Estimates for ideal, clean interfaces

Calculations on a film of hexagonal BaAg5(0001) on fcc Pb(100) with estimated r2SCAN+rVV10 yield an ideal work of separation of 1.28 J/m2.

Calculations on a film of tetragonal TaO2(110) on orthorhombic HfSi2(010) with estimated r2SCAN+rVV10 yield an ideal work of separation of 2.27 J/m2.